Predictions of a model fitted to DFT for possibly hypothetical materials (not first-principles results):

Crystal	Symmetry	Functional	Remark	Result
VIr/Si(110) interface, with Er segregated at the interface	-	ML-r²SCAN	-	areal energy density of the interface -0.18 J/m^2
melt-quenched amorphous carbon-hydrogen (63 at.% C and 37 at.% H, density 1.737 g/cm³)	-	ML-r2SCAN+rVV10	a learned potential made the glass	energy of formation 0.18 eV atom⁻¹
(3 1 2)-oriented Co3Bi8Ru surface	No. 140	ML-r²SCAN	-	work function Φ 4.09 eV
melt-quenched amorphous Ta0.5Si0.37La0.13O2.19	-	an ML model of a learned potential	-	ρ_mass 5.31 g/cm^3
Ta12AlGaPdPt	No. 62	ML-r²SCAN	-	enthalpy of formation -0.23 eV atom⁻¹
Y4Zn7Pd9Au	No. 156	ML-r²SCAN	-	Drude plasma frequency 4.03 eV
(0 1 -1)-oriented TaHf4Ga surface	No. 2	ML-r²SCAN	-	work function Φ 3.93 eV
K2SeI4	No. 87	ML-r2SCAN+rVV10	-	electron effective mass m* 0.73 m₀